These calculated values have been blurred a little, so none is exact

approximate HSE06 predicts that the strontium–magnesium complex (Sr_{Hf}–Mg_{Hf}) in o-HfO2 (Pca2_1) (remark: the host may rearrange around Mg_Hf–Sr_Hf(0); the host may rearrange around Mg_Hf–Sr_Hf(-2)) has a (0/-2) charge transition level above the VBM of 1.79 eV.
approximate HSE06 gives C on O's site next to Mg on Zr's site in monoclinic ZrO2 (P21/c) a binding energy of the complex for C_{O}^{+2} + Mg_{Zr}^{-2} → (C_{O}-Mg_{Zr})^{0} (isolated defects minus complex) of 1.68 eV.